Crystal & Symmetry & System & Theory & Remark & Result \\
\hline
As2 O1 Ra2 Sr2 & I4/mmm, tetragonal & - & ML-r2SCAN and r2SCAN+rVV10 & - & total (electronic + ionic) dielectric constant 25.0 \\
ZnSiAs2 & I-42d & (110) surface & ML-RPBE & - & ΔE_O (RPBE) 0.26 eV \\
ordered Rb$_{0.25}$Na$_{0.75}$Hg & Pmma, orthorhombic & (100) face & ML-r2SCAN & - & surface energy per unit area 0.29 J m-2 \\
Mo5 Ni1 Ta6 & Immm, orthorhombic & (001) face & ML-r2SCAN & - & work function 4.63 eV \\
amorphous Al48Si39Ta13 oxynitride with 14% N & - & - & ML-r2SCAN & a learned potential made the glass & energy of formation (E$_{form}$) -2.70 eV/atom \\
F2 Hf1 O2 Rb2 & I4/mmm, tetragonal & (001) face & ML-r2SCAN & - & IP 3.14 eV \\
CsNi6Zn4P2 & P4/mmm & - & ML-r2SCAN & - & shear modulus G 30.5 GPa \\
bilayer NiFTe$_4$ & - & - & ML-r2SCAN+rVV10 & this method failed a lab check & interlayer separation energy 0.468 J m-2 \\
ordered Mg$_{0.5}$Zn$_{0.5}$HfAl$_4$ & Pmm2, orthorhombic & point defect V$_{Zn}^{0}$, under zinc-rich conditions & ML-r2SCAN & - & formation energy E$_f$ 0.94 eV \\
P2 Sr1 & P4$_1$2$_1$2, tetragonal & - & ML-r2SCAN, without spin-orbit coupling & - & m$_e$* 0.87 m_0 \\
Na4 O5 Tl1 & P31m, trigonal & - & ML-PBEsol+U & without LO-TO splitting & highest optical phonon frequency at Γ 651 cm^-1 \\
In2 O5 Sr2 & C2/m, monoclinic & point defect F$_{O}$ & ML-r2SCAN with HSE06 band edges & further charges may be stable & (+/0) level relative to the valence band maximum 3.01 eV \\
junction between Y$_{0.5}$Bi$_{0.5}$InO$_3$ and KTa$_{0.75}$Sb$_{0.25}$O$_3$, (001) orientation, at the in-plane lattice constant of Ba$_{0.5}$Sr$_{0.5}$TiO$_3$ & - & - & an ML model of a dielectric-dependent hybrid with spin–orbit coupling & this method failed a lab check & conduction-band offset (KTa$_{0.75}$Sb$_{0.25}$O$_3$ minus Y$_{0.5}$Bi$_{0.5}$InO$_3$) -1.18 eV \\
Cu2 La1 Sn1 & R$\bar{3}$m, rhombohedral & (10$\bar{1}$4) face & ML-r2SCAN & - & work function 3.43 eV \\
Ru1 Ta3 & P4/mmm, tetragonal & (001) face & ML-RPBE & - & ΔE_O (RPBE) -2.13 eV \\
FeHo(AsO4)2 & P6122 & - & ML-r2SCAN+U and HSE06 & - & electronic dielectric constant 3.40 \\
amorphous Si83Ir17 oxide & - & - & ML-r2SCAN with HSE06's shift & a learned potential made the glass; this method failed a lab check & estimated Tauc optical gap 5.06 eV \\
ZrTeSe4 & P2/m & - & ML-r2SCAN+rVV10 & - & bulk elastic modulus 31.0 GPa \\
Fm-3m NaCl(100) on P42/mnm TiO2(110) & - & - & ML-r2SCAN+rVV10 with HSE06 band edges & - & valence-band offset (NaCl minus TiO$_2$) -0.05 eV \\
O11 V2 W1 Zn3 & R$\bar{3}$m, rhombohedral & T/K = 300 & ML-r2SCAN & - & isotopically pure κ$_{ph}$ 1.99 W/m-K \\
K4 Mg1 P2 & R$\bar{3}$m, rhombohedral & point defect Li$_{i}$, in the growth environment that most promotes this defect & ML-r2SCAN+rVV10 with HSE06 band edges & further charges may be stable & defect formation energy at mid-gap -0.05 eV \\
bilayer CdRhI4 & - & - & ML-r2SCAN+rVV10 & this method failed a lab check & interlayer separation energy 0.238 J m-2 \\
Na5Mn3Sb2O10 & P1 & - & ML-PBEsol+U, on the structure from r2SCAN+U & - & electronic dielectric constant 4.23 \\
Cu(111)/β-YF3-structured YF$_3$(010) interface & - & - & ML-r2SCAN+rVV10 with HSE06 band edges & - & barrier height Φ$_{Bn}$ 3.97 eV \\
fcc Ni & - & Pd in dilute solid solution & ML-r2SCAN & - & enthalpy of solution from the pure element 0.34 eV \\
Li2SbTe3 & Immm & - & ML-r2SCAN+rVV10 & - & formation energy per atom -0.58 eV/atom \\
Li2Ce10Y6S27 & Pm-3m & (100) surface & an ML model of the study of adsorption in HSE06+D4 (starting from r2SCAN+rVV10's structures) & - & CO adsorption energy (HSE06+D4) -0.90 eV \\
ML phosphorene/Sn(100) & - & - & ML-r2SCAN+rVV10 & - & ideal work of separation (unrelaxed) 0.46 J m-2 \\
Na4 Pd3 S2 & P$\bar{3}$m1, trigonal & point defect V$_{S}^{0}$, under sulfur-rich conditions & ML-r2SCAN & - & formation energy E$_f$ 3.50 eV \\
Cr2 Ga1 K1 O8 & C2/m, monoclinic & (010) face, from the bulk band edges & ML-r2SCAN & - & IP 8.73 eV \\
Co1 K2 Np1 O6 & I4/mmm, tetragonal & point defect V$_{O}^{0}$, under oxygen-rich conditions & ML-r2SCAN & - & formation energy E$_f$ 1.28 eV \\
Co1 Mn4 V5 & P4/mmm, tetragonal & - & ML-r2SCAN & - & plasma frequency 3.80 eV \\